formula	space group	system	method	remark	result
CaZnS₂	Pmn2₁	-	ML-r2SCAN	-	optical dielectric constant 5.1
LiNiVO4	Imma	Ni and Li on each other's sites, charge: 0	ML-r2SCAN	-	formation energy of a pair of neighbouring anti-site defects 0.7 eV
La₂WO₆	P2₁2₁2₁	Ta on the W site (Ta_W)	ML-r2SCAN with HSE06 band edges	further charges may be stable	ε(-1/0) − E_v 1.1 eV
Nb₅Sc₁₃	Immm	(001) surface plane	ML-r2SCAN	-	hydrogen adsorption energy calculated with the r²SCAN functional -1.2 eV
interface between CuAu (101) and rock salt-type BaO (110)	-	-	ML-r2SCAN+rVV10	this method failed a lab check	W_sep 1.1 J/m^2
RbCuTeSe₅	P2₁/m	neutral Se vacancy (V_Se), μ_Se at the Se-rich limit	ML-r2SCAN	-	ΔE_f 0.5 eV
Ge0.9375Sn0.0625/GaAs0.9375Sb0.0625 on InP(001)	-	-	ML-HSE06 with spin–orbit coupling	this method failed a lab check	conduction band lineup (GaAs₀.₉₃₇₅Sb₀.₀₆₂₅ measured from Ge₀.₉₃₇₅Sn₀.₀₆₂₅) 0.1 eV
Bi₂ZnO₄	Cc	(111) surface plane	ML-r2SCAN	-	ionization energy 5.1 eV
LaMgIn₃	I4̄m2	(110) surface plane	ML-r2SCAN	-	WF 3.8 eV
NaCuZrSeS2	Cmcm	(041) surface	ML-r2SCAN	-	surface formation energy 0.4 J/m^2
Al0.1875Ga0.8125As0.875P0.125/ZnSe on AlAs0.9375Sb0.0625(110)	-	-	ML-HSE06 with spin–orbit coupling	this method failed a lab check	valence band lineup (Al₀.₁₈₇₅Ga₀.₈₁₂₅As₀.₈₇₅P₀.₁₂₅ measured from ZnSe) 0.9 eV
LaAcBeS₄	Imma	S vacancy (V_S), at the chemical potential limit most favorable to the defect	ML-r2SCAN+rVV10 with HSE06 band edges	further charges may be stable	defect formation energy with E_F halfway between the VBM and CBM -0.5 eV
ordered Mg₀.₇₅Cd₀.₂₅Se	P4̄3m	Li on the Cd site (Li_Cd)	an ML model of the study of a defect (r2SCAN+rVV10, against HSE06's band edges)	further charges may be stable	defect formation energy E_f (E_F at midgap, most favorable chemical potentials) 0.4 eV
FeNiSe₄ bilayer	-	-	ML-r2SCAN+rVV10	this method failed a lab check	work of separation W_sep 0.51 J/m^2
C₄H₅N₃O₄S	P2₁/c	(001) surface plane	ML-r2SCAN+U+rVV10	-	surface formation energy 0.2 J/m^2
V7W2Ta2	C2/m	(112) surface	ML-r2SCAN	-	WF 4.7 eV